# Properties predicted by machine learning for known or invented materials (not first-principles results)

ML-r²SCAN with HSE06 band edges run on Ni2Si/GaN(0001) (remark: this method failed a lab check) finished: Schottky barrier to the conduction band = 1.08 eV
ML-r²SCAN run on Ra3ZrRu2O9(0001) surface in P6_3/mmc finished: surface formation energy = 1.23 J/m2
ML-r²SCAN with HSE06's shift run on Se0.76In0.12Te0.07Sb0.05 glass (remark: a learned potential made the glass; this method failed a lab check) finished: estimated Tauc optical gap = 1.10 eV
ML-r²SCAN with HSE06 band edges run on ZrNi2Si2/H-terminated diamond(001) (remark: this method failed a lab check) finished: Schottky barrier to the conduction band = 4.86 eV
ML-HSE06+D3 run on In2AsN in R3m (remark: without LO-TO splitting) finished: highest-frequency Γ mode without LO–TO splitting = 470 cm⁻¹
ML-r²SCAN run on BaPbO2(1 0 -1) surface in P2_1/c finished: E_vac − E_VBM = 3.96 eV
ML-r²SCAN+rVV10 run on Ni(001) on WSi2(101) (molybdenum disilicide structure) (remark: this method failed a lab check) finished: work of separation W_sep = 4.51 J/m2
ML-r²SCAN on a learned potential's paths run on SrReO3 in Pnc2, vacancy-mediated O self-diffusion, path: the easiest finished: barrier height for migration = 1.47 eV